Compound  Symmetry  Theory  Elastic constant C12 [GPa]
SnPdAgZn  I-4m2  ML-r2SCAN  96
BaLi2  P6/mmm  ML-r2SCAN  7
Rb2Li4Zr3O9  C2/m  ML-r2SCAN  58
LaAcMo4Si4  P4/mmm  ML-r2SCAN  98
Zr7ZnBi2As2  P4_332  ML-r2SCAN  76
Sc2La2Cu2AuZn  P-4m2  ML-r2SCAN  49
P3O2F4  P2_1/c  ML-r2SCAN+U  7
Ba2PdGa2  C2/m  ML-r2SCAN  27
Li5InS4  P222  ML-r2SCAN  24
Ba3Zr10Ge5O33  P2_1/c  ML-r2SCAN  84
Ca2Pt5Ga2  P4/mmm  ML-r2SCAN  102
Ba3Ni3Mo4N8  P-1  ML-r2SCAN  77
As7H6FeN4  C2/c  ML-r2SCAN+rVV10  13
BaSe2O6  Fd-3m  ML-r2SCAN  42
RaPbF6  Fm-3m  ML-r2SCAN  6
LaGa2Ge2  P4/nmm  ML-r2SCAN  65